Estimates for ideal, clean interfaces

rhombohedral diyttrium carbide (10$\bar{1}$4)/tetragonal TiAlN$_{2}$(001) [rock salt (100)] | ML-r2SCAN+rVV10 | work of separation 1.72 J m-2
tetragonal TiAlN$_{2}$(001) [rock salt (100)]/trigonal Li$_{2}$CeP$_{2}$(10$\bar{1}$1) | ML-r2SCAN+rVV10 (remark: this method failed a lab check: work of separation) | work of separation 1.23 J m-2
P63/mmc Pt2B(0001) on R-3c InF3(01-12) | ML-r2SCAN+rVV10 (remark: this method failed a lab check: work of separation) | work of separation 0.96 J m-2
tetragonal molybdenum dioxide (101)/fcc nickel(111) | ML-r2SCAN+rVV10 | work of separation 2.16 J m-2
tetragonal Hf$_{3}$Si$_{2}$(100)/rhombohedral AgScO$_{2}$(01$\bar{1}$2) | ML-r2SCAN+rVV10 (remark: this method failed a lab check: work of separation) | work of separation 2.39 J m-2
hexagonal Pm(0001)/orthorhombic FeAl$_{6}$(001) | ML-r2SCAN+rVV10 | work of separation 2.85 J m-2
NiAs-type rhodium monotelluride (10$\bar{1}$0)/hexagonal Pm(0001) | ML-r2SCAN+rVV10 | work of separation 2.55 J m-2
orthorhombic BaPd(010)/orthorhombic Pd$_{3}$S(111) | ML-r2SCAN+rVV10 | work of separation 2.05 J m-2
hexagonal YGa$_{2}$(10$\bar{1}$1)/cubic MgAu(111) | ML-r2SCAN+rVV10 | work of separation 2.06 J m-2
tetragonal PdHg(101)/trigonal tantalum hemicarbide (10$\bar{1}$0) | ML-r2SCAN+rVV10 | work of separation 3.94 J m-2
cubic ZrRh$_{3}$(100)/hexagonal Pd$_{2}$Ge(10$\bar{1}$0) | ML-r2SCAN+rVV10 | work of separation 3.82 J m-2
Fm-3m Cu(111) on P42/m PdS(101) | ML-r2SCAN+rVV10 (remark: this method failed a lab check: work of separation) | work of separation 1.91 J m-2
antiperovskite Ti$_{3}$InN(100)/cubic TbHg(110) | ML-r2SCAN+rVV10 | work of separation 2.66 J m-2
orthorhombic chrome carbide (100)/orthorhombic vanadium monoboride (001) | ML-r2SCAN+rVV10 | work of separation 5.55 J m-2
hexagonal molybdenum mononitride (10$\bar{1}$0)/cubic Mg$_{3}$NF$_{3}$(100) | ML-r2SCAN+rVV10 (remark: this method failed a lab check: work of separation) | work of separation 1.8 J m-2
CsCl-type TmTl(111)/marcasite-type copper diselenide (101) | ML-r2SCAN+rVV10 | work of separation 3.02 J m-2
I41/amd Mo2N(001) on Pnnm RuP2(101) | ML-r2SCAN+rVV10 (remark: this method failed a lab check: work of separation) | work of separation 3.09 J m-2
rhombohedral RbSmSe$_{2}$(0001)/trigonal CaZn$_{2}$As$_{2}$(0001) | ML-r2SCAN+rVV10 | work of separation 0.33 J m-2
cubic hafnium dodecaboride (110)/chalcopyrite zinc tin antimonide (110) | ML-r2SCAN+rVV10 (remark: this method failed a lab check: work of separation) | work of separation 1.87 J m-2
rhombohedral LaCuO$_{3}$(01$\bar{1}$2)/cubic YAG(100) | ML-r2SCAN+rVV10 (remark: this method failed a lab check: work of separation) | work of separation 1.52 J m-2
tetragonal tungsten disilicide (110)/hexagonal zinc sulfide (0001)A [4H polytype] | ML-r2SCAN+rVV10 (remark: this method failed a lab check: work of separation) | work of separation 1.43 J m-2
B2 TbMg(100)/tetragonal zinc silicon arsenide (110) | ML-r2SCAN+rVV10 (remark: this method failed a lab check: work of separation) | work of separation 2.46 J m-2
Im-3m W(100) on I-4 Zr3Te(100) | ML-r2SCAN+rVV10 | work of separation 4.13 J m-2
P6/mmm NbAu2(10-10) on Pm-3m VIr3(111) | ML-r2SCAN+rVV10 | work of separation 5.2 J m-2
cubic cadmium sulfide (100)/tetragonal lanthanum oxyfluoride (001) | ML-r2SCAN+rVV10 | work of separation 0.96 J m-2
rhenium(0001)/lithium metasilicate (100) (lithium metasilicate structure) | ML-r2SCAN+rVV10 (remark: this method failed a lab check: a work of adhesion's change between two substrates) | work of separation 0.53 J m-2
hcp osmium(10$\bar{1}$0)/Chevrel-phase Mo$_{3}$Te$_{4}$(10$\bar{1}$1) | ML-r2SCAN+rVV10 | work of separation 2 J m-2
hexagonal palladium silicide (0001)/cubic trivanadium silicide (111) | ML-r2SCAN+rVV10 | work of separation 4.7 J m-2
hexagonal Ta$_{3}$AlC$_{2}$(0001)/orthorhombic BaAg$_{2}$(011) | ML-r2SCAN+rVV10 | work of separation 2.09 J m-2
fcc aluminum(110)/hexagonal niobium nitride (10$\bar{1}$2) | ML-r2SCAN+rVV10 | work of separation 3.56 J m-2
Pnma PtSi(101) on Fm-3m LiI(111) | ML-r2SCAN+rVV10 (remark: this method failed a lab check: work of separation) | work of separation 0.55 J m-2
orthorhombic strontium zirconate (010)/rhombohedral Ba$_{2}$BiSbO$_{6}$(01$\bar{1}$2) | ML-r2SCAN+rVV10 | work of separation 1.6 J m-2